Surrogate-model predictions for possibly hypothetical materials (not calculations):

ML-r2SCAN predicts that the Sc-Ag-Au-Ga compound ScAgAu2Ga2 (No. 164) has an AU of 1.04. ML-r2SCAN predicts that BaLa3Al4Co12Cu4 (No. 10) has an AU of 1.09.